Calculated results with some random noise added

formula, symmetry, system, functional, remark, result
Si, Fd-3m, "Si-site Bi with an adjacent Si vacancy, q = -1, diamond-cubic, unpaired electrons: 2", approximate r2SCAN, "If the spin changes on the way, to 0 unpaired electrons, the barrier in r2SCAN could be as low as 1.65 eV; If the spin changes on the way, to 0 unpaired electrons, the barrier in HSE06 could be as low as 1.52 eV", migration barrier (in all three dimensions) 1.66 eV
CdTe, F-43m, "vacancy-mediated Na diffusion, zinc-blende, on Cd's site, paired with a vacancy of Cd, charge -3", approximate r2SCAN, "The guest and the vacancy have formal charges of one sign, so they may repel, and be kept together only by the definition; In r2SCAN a form with the empty site further from the guest, or the host further rearranged, lies up to 0.2 eV below the lowest compact form", migration barrier (in all three dimensions) 0.8 eV
CaF2, -, "Ge on interstitial sites in the +2 charge state, fluorite-type", approximate HSE06, "r2SCAN's barrier changed by -0.34 eV from the smaller supercell to the larger, so it may not be converged in the cell's size", energy barrier for diffusion (excluding formation) (in all three dimensions) 1.92 eV
SnO2, -, "substitutional Ge on the Sn sublattice diffusing with a Sn vacancy in charge state -4, rutile", approximate r2SCAN, "r2SCAN's barrier changed by -0.31 eV from the smaller supercell to the larger, so it may not be converged in the cell's size", migration barrier (in all three dimensions) 2.45 eV
ZnSe, -, "mobile interstitial Sb [+3], zinc-blende", approximate r2SCAN, -, migration barrier (in all three dimensions) 0.02 eV
bixbyite Y2O3, -, "Pt interstitial, q = 0", approximate r2SCAN, -, migration barrier (in all three dimensions) 1.1 eV
Al2O3, R-3c, "Fe(Al) diffusing via V(Al) carrying total charge -3, corundum, unpaired electrons: 5", approximate r2SCAN, "1 of the search's elastic bands or relaxations gave no result, which could hide a lower path", activation energy for migration (in all three dimensions) 2.51 eV